ML-r2SCAN predicts that triclinic AlLu₃CaSiO₉ [P1̄, No. 2] has a shear modulus of elasticity of 66 GPa.
ML-r2SCAN+rVV10 gives glassy AlBSiOxNy (Al:B:Si = 62:20:18, O:N = 69:31) (remark: a learned potential made the glass) an elastic modulus of 152 GPa.